Estimates, from a fitted model

compound | ML-estimated bulk modulus [GPa]
FeGe3S: 86
Lu2S4Zn: 77
CN2: 86
Li4Bi2Mo5O20: 65
MnPO3: 98
AgGe2P3: 80
Ca2H2Ir2SCl10: 22.4
AlPMo (Cmcm): 170
GeO: 39.6
LiCu3Pt2N6: 125
samarium yttrium oxide (SmYO3) (C2/m): 151
Ge3P2: 48.4
Ca0.35Sr0.65F2: 72
intermetallic NdIn6Cu7 (Pnnm): 89
lanthanum manganese gallium oxide (LaMn0.36Ga0.64O3): 162
Rh2Mo3C: 305
Mn2.43Fe0.47Ca0.12Al1.9Ga0.08Si3O12: 178
AlCsGeO4: 46.1
zirconium mercury carbide (ZrHg0.047C0.893): 203
CsScTi2O6 (C2/c): 101
WY2 (P63/mmc): 72
Cu2Os2O7: 182
intermetallic Cu0.21Ir0.79: 294
Ni2Mo3C0.4Ge0.6: 279